Calculated results with some random noise added

* rhombohedral perovskite lanthanum aluminum oxide, H at an interstitial site next to La-site Ca: approximate HSE06 (2-/0) thermodynamic transition level above the valence band edge 5.01 eV
* monoclinic HfO2 (P21/c), Lu on Hf's site next to Sr on Hf's site: approximate HSE06 (remark: the host may rearrange around Lu_Hf–Sr_Hf(-1)) (3-/-) thermodynamic transition level above the valence band edge 1.95 eV
* alpha-calcium difluoride, native F interstitial next to Ca-site Y: approximate HSE06 (0/+) thermodynamic transition level above the valence band edge 1.31 eV
* zinc-blende InP (F-43m), Sn on In's site next to a vacancy of In: approximate HSE06 (remark: Sn_In–v_In(0) can rearrange into a lower defect; Sn_In–v_In can rearrange into a lower defect) acceptor ionization energy (-/0) 0.29 eV
* wurtzite beryllia (P6_3mc), beryllium divacancy: approximate HSE06 (remark: v_Be–v_Be(+2) can rearrange into a lower defect; v_Be–v_Be(+1) can rearrange into a lower defect; the host may rearrange around v_Be–v_Be(+1); v_Be–v_Be can rearrange into a lower defect) (+/2+) thermodynamic transition level above the valence band edge -0.11 eV
* zinc-blende boron monoarsenide, H at an interstitial site next to As-site Si: approximate HSE06 (2-/0) thermodynamic transition level above the valence band edge 2.06 eV
* sapphire (aluminium oxide), Cu at an interstitial site next to Al-site Ga: approximate HSE06 (2+/3+) thermodynamic transition level above the valence band edge 0.82 eV
* monoclinic ZrO2 (P21/c), interstitial O: approximate HSE06 (2-/0) thermodynamic transition level above the valence band edge 2.76 eV
* α-quartz SiO2 (P3221), Mg on Si's site next to N on O's site: approximate HSE06 (remark: Mg_Si–N_O can rearrange into a lower defect) (+/2+) thermodynamic transition level above the valence band edge 1.81 eV
* 4H-carborundum, vacant Si site next to Si-site P: approximate HSE06 (remark: P_Si–v_Si can rearrange into a lower defect) acceptor ionization energy (-/0) 1.88 eV
* ordered Hf0.5Zr0.5O2 (Pc), Hf-site Mg next to Zr-site La, an ordered alloy: approximate HSE06 (remark: the host may rearrange around La_Zr–Mg_Hf(0); the host may rearrange around La_Zr–Mg_Hf(-1)) acceptor ionization energy (-/0) 0.59 eV
* gallium(III) nitride (GaN), native N interstitial next to Ga-site Mn: approximate HSE06 (+/2+) thermodynamic transition level above the valence band edge 0.39 eV
* wurtzite AlN (P63mc), interstitial N: approximate HSE06 acceptor ionization energy (-/0) 2.66 eV
* cubic yttrium(III) oxide, Y-site Hf next to Y-site Al: approximate HSE06 (+/2+) thermodynamic transition level above the valence band edge 0.6 eV
* 2H-molybdenum(IV) sulfide (P6_3/mmc), Mo-site Nb next to S-site C: approximate HSE06 (2-/-) thermodynamic transition level above the valence band edge 1.79 eV
* elemental silicon (Si), substitutional Te dopant next to a substitutional Sb dopant: approximate HSE06 (2+/3+) thermodynamic transition level above the valence band edge 0.59 eV
* Cu2O (Pn-3m), N on O's site next to a vacancy of O: approximate HSE06 acceptor ionization energy (-/0) 0.6 eV
* hafnon (hafnium orthosilicate), Si antisite on the Hf site next to a Si antisite on the Hf site: approximate HSE06 (2+/3+) thermodynamic transition level above the valence band edge 0.2 eV